Task: estimate the ML-r²SCAN result for BaCu on amorphous Al2O3 with 7 O/nm² between them (remark: a learned potential made the glass).
Answer: work of adhesion Wad for rigid separation 2.27 J m-2

Q: What does ML-r²SCAN give for crystalline Ti3VN4 on amorphous HfO2 (remark: a learned potential made the glass)?
A: The work of adhesion Wad for rigid separation is 1.71 J m-2.

Task: estimate the ML-r²SCAN result for a-HfSiO4 with a largely disordered MgV overlayer (remark: a learned potential made the glass).
Answer: work of adhesion Wad for rigid separation 2.00 J m-2

Task: estimate the ML-r²SCAN result for crystalline TiZrN2 on amorphous Al2O3 (remark: a learned potential made the glass).
Answer: work of adhesion Wad for rigid separation 1.57 J m-2

Task: estimate the ML-r²SCAN result for crystalline Nb3Co on amorphous HfSiO4 with 4.5 O/nm² between them (remark: a learned potential made the glass).
Answer: work of adhesion Wad for rigid separation 1.95 J m-2

Q: What does ML-r²SCAN give for Hf3Sb on amorphous Al2O3 with 7 O/nm² between them (remark: a learned potential made the glass)?
A: The work of adhesion Wad for rigid separation is 2.64 J m-2.

Q: What does ML-r²SCAN give for a-Al2O3 with a crystalline Mg3ZrN4 overlayer (remark: a learned potential made the glass)?
A: The work of adhesion Wad for rigid separation is 2.49 J m-2.

Task: estimate the ML-r²SCAN result for a-HfO2 with a crystalline Pt3Nb overlayer (remark: a learned potential made the glass).
Answer: work of adhesion Wad for rigid separation 3.00 J m-2

Task: estimate the ML-r²SCAN result for Ti3Nb on amorphous Al2O3 with 4.5 O/nm² between them (remark: a learned potential made the glass).
Answer: work of adhesion Wad for rigid separation 2.85 J m-2

Task: estimate the ML-r²SCAN result for crystalline TaTi on amorphous Al2O3 (remark: a learned potential made the glass).
Answer: work of adhesion Wad for rigid separation 3.86 J m-2

Q: What does ML-r²SCAN give for a-SiO2 with a Re3Co overlayer (remark: a learned potential made the glass)?
A: The work of adhesion Wad for rigid separation is 1.25 J m-2.

Q: What does ML-r²SCAN give for a-SiO2 with a VSr overlayer (remark: a learned potential made the glass)?
A: The work of adhesion Wad for rigid separation is 2.66 J m-2.

Task: estimate the ML-r²SCAN result for a-Al2O3 with a crystalline Nb3TaN4 overlayer (remark: a learned potential made the glass).
Answer: work of adhesion Wad for rigid separation 0.96 J m-2

Q: What does ML-r²SCAN give for a-ZrO2 with a largely disordered CuTi overlayer (remark: a learned potential made the glass)?
A: The work of adhesion Wad for rigid separation is 4.10 J m-2.

Task: estimate the ML-r²SCAN result for a-SiO2 with a TaN overlayer (remark: a learned potential made the glass).
Answer: work of adhesion Wad for rigid separation 1.51 J m-2

Task: estimate the ML-r²SCAN result for Sn3Ta on amorphous Al2O3 (remark: a learned potential made the glass).
Answer: work of adhesion Wad for rigid separation 0.42 J m-2